ML-DFT-r2SCAN predicts that the (10-1) surface of La6C5 (space group C2/m) has a work function of 2.51 eV.
ML-DFT-r2SCAN gives BiO(110) (space group Fm-3m) a work function of 3.72 eV.
ML-DFT-r2SCAN predicts that Co6Ir(0001) (space group P6_3/m) has a work function of 5.08 eV.
ML-DFT-r2SCAN predicts that Te5Sn3(10-10) (space group P6_3/mcm) has a work function of 4.74 eV.